Machine-learning estimates, not calculations

Q: What does estimated HSE06 give for Ge_C–F_i in cubic diamond (C) (remark: shallow levels aren't counted)?
A: The acceptor ionization energy (0/-1) is 0.68 eV.

Q: What does ML-estimated HSE06 give for Te on As's site next to interstitial Cl in CuAu-I ordered InGaAs2 in P-4m2 (an ordered alloy) (remark: shallow levels aren't counted)?
A: The ε(+2/0) − E_v is 0.1 eV.

Q: What does ML-HSE06 give for F_O–La_Zn in wurtzite ZnO in P63mc (remark: shallow levels aren't counted)?
A: The ε(+2/0) − E_v is 2.5 eV.

Q: What does ML-HSE06 give for Mn_Ga–W_Ga in alpha-GaN (remark: shallow levels aren't counted)?
A: The ε(+3/+2) − E_v is 0.5 eV.

Task: estimate the ML-estimated HSE06 result for Li on Ga's site next to Mo on Ga's site in zinc-blende GaP in F-43m (remark: shallow levels aren't counted).
Answer: acceptor ionization energy (0/-1) 0.84 eV

Task: estimate the ML-estimated HSE06 result for Hf_Zr–Li_Zr in m-ZrO2 (remark: shallow levels aren't counted).
Answer: ε(-1/-3) − E_v 1.71 eV

Task: estimate the ML-predicted HSE06 result for Si on La's site next to Ta on La's site in rhombohedral LaAlO3 in R-3c (remark: shallow levels aren't counted).
Answer: ε(+3/+2) − E_v 4.05 eV

Q: What does surrogate HSE06 give for Cl_O–Ti_Y in C-type Y2O3 (remark: shallow levels aren't counted)?
A: The acceptor ionization energy (0/-1) is 5.31 eV.

Task: estimate the estimated HSE06 result for C_Si–Pd_Si in diamond cubic Si (remark: shallow levels aren't counted).
Answer: acceptor ionization energy (0/-1) 0.95 eV

Task: estimate the ML-HSE06 result for Sr_Hf–Mn_i in HfZrO4 (hafnium zirconium oxide) in Pc (alloy in an ordered configuration) (remark: shallow levels aren't counted).
Answer: ε(+2/+1) − E_v 1.95 eV

Q: What does ML-HSE06 give for Cu_i–K_i in HfO2 (hafnium oxide) in Pca21 (remark: shallow levels aren't counted)?
A: The ε(+4/+3) − E_v is 0.47 eV.

Q: What does estimated HSE06 give for F_O–I_O in bixbyite In2O3 (remark: shallow levels aren't counted)?
A: The ε(+4/+2) − E_v is 0.28 eV.

Task: estimate the ML-predicted HSE06 result for Zr_Zn–Be_i in zinc-blende ZnTe (remark: shallow levels aren't counted).
Answer: ε(+4/+2) − E_v 0.41 eV

Q: What does ML-estimated HSE06 give for C_O–Na_La in A-type La2O3 (remark: shallow levels aren't counted)?
A: The ε(-2/-3) − E_v is 3.61 eV.

Q: What does ML-estimated HSE06 give for C_Ga–Ni_Ga in β-Ga2O3 (remark: shallow levels aren't counted)?
A: The ε(+2/+1) − E_v is 0.97 eV.

Task: estimate the ML-estimated HSE06 result for F_N–Fe_Si in sinoite (Si2N2O) (remark: shallow levels aren't counted).
Answer: acceptor ionization energy (0/-1) 4.15 eV